Machine-learning estimates, not calculations

Formula & Symmetry & Case & Theory & Migration barrier [eV] \\
\hline
corundum Al₂O₃ & No. 167 & O-vacancy-assisted migration of O-site Cl, 1- charge state & surrogate HSE06 & 5.39 \\
WC-type TaN & No. 187 & N-vacancy-assisted migration of N-site Bi & ML-estimated r²SCAN & 5.24 \\
ordered zinc-blende Si₀.₅Ge₀.₅ & No. 216 & migration of the Nb interstitial, 1+ charge state & surrogate r²SCAN & 1.81 \\
BeO & P63mc & Cl migration by the vacancy mechanism, wurtzite, on O's site, paired with a vacancy of O, charge +1 & estimated r²SCAN & 4.88 \\
hexagonal BN & No. 194 & migration of the K interstitial, 1+ charge state & ML-HSE06 & 0.35 \\
diamond-cubic Ge & No. 227 & Ge-vacancy-assisted migration of Ge-site Ag, 1- charge state & surrogate r²SCAN & 1.2 \\
fluorite-type NiSi₂ & No. 225 & Ni-vacancy-assisted migration of Ni-site F & ML-r²SCAN & 2.75 \\
SnO2 & P42/mnm & Fe migration by the vacancy mechanism, rutile, on Sn's site, paired with a vacancy of Sn, charge 0 & ML-r²SCAN & 3.18 \\